Estimated by a model fitted to DFT

ML-estimated r2SCAN+rVV10 gives P-3m1 Ta2C(01-11) on I-4 ZnGa2Se4(100) (remark: this method failed a lab check: work of separation) a work per unit area to separate the interface into two free surfaces of 1.42 J/m^2. ML-estimated r2SCAN+rVV10 predicts that orthorhombic Mo2C(010) on top of hexagonal Zn(0001) has a work per unit area to separate the interface into two free surfaces of 2.96 J/m^2. ML-estimated r2SCAN+rVV10 gives rhombohedral CdCl2(0001) on top of wurtzite-stannite Cu2HgSiSe4(010) a work per unit area to separate the interface into two free surfaces of 0.23 J/m^2. ML-estimated r2SCAN+rVV10 predicts that cubic FeNi3(110) on top of orthorhombic PtGe2(010) has a work per unit area to separate the interface into two free surfaces of 3.12 J/m^2. ML-estimated r2SCAN+rVV10 gives B35 CoSn(20-21) on top of tetragonal TiAl(101) a work per unit area to separate the interface into two free surfaces of 3.14 J/m^2. ML-estimated r2SCAN+rVV10 predicts that R-3m Sb(0001) on P-6m2 NbN(10-11) has a work per unit area to separate the interface into two free surfaces of 2.28 J/m^2. ML-estimated r2SCAN+rVV10 predicts that cubic TiIr3(111) on top of tetragonal MoO2(101) has a work per unit area to separate the interface into two free surfaces of 3.45 J/m^2. ML-estimated r2SCAN+rVV10 predicts that tetragonal TiAl3(001) on top of cubic SrZrO3(100) (remark: this method failed a lab check: work of separation) has a work per unit area to separate the interface into two free surfaces of 1.48 J/m^2. ML-estimated r2SCAN+rVV10 gives body-centered cubic Li(110) on top of cubic TiC(100) a work per unit area to separate the interface into two free surfaces of 1.82 J/m^2. ML-estimated r2SCAN+rVV10 gives B2 SmRh(100) on top of monoclinic LaTaO4(011) (remark: this method failed a lab check: work of separation) a work per unit area to separate the interface into two free surfaces of 1.61 J/m^2. ML-estimated r2SCAN+rVV10 predicts that a Pd(111)/Co-terminated CoSi(111) stack (remark: this method has passed no lab check, and failed one on pairs that react) has a reversible work per unit area to separate the interface into two free surfaces of 3.9 J/m^2. ML-estimated r2SCAN+rVV10 gives orthorhombic TiGe2(111) on top of hexagonal SrAs(10-10) (remark: this method failed a lab check: work of separation) a work per unit area to separate the interface into two free surfaces of 1.48 J/m^2.